compound; space group; functional; remark; result
Mg0.1875Zn0.8125O/In0.125Al0.4375Ga0.4375N on GaN(0001); -; ML-HSE06 + spin-orbit coupling; this method failed a lab check; conduction band offset (second layer relative to the first layer) 0.22 eV
BiO9Sb3; P2_1/m; ML-r2SCAN; -; mh* 3.8 m0
Ta2B/H-terminated diamond(111) Schottky contact; -; ML-r2SCAN with HSE06 band edges; this method failed a lab check; electron Schottky barrier 4.60 eV
crystalline CuAl on amorphous ZrO2 with 7 O/nm² between them; -; ML-r2SCAN; a learned potential made the glass; work of adhesion Wad for rigid separation 3.96 J/m^2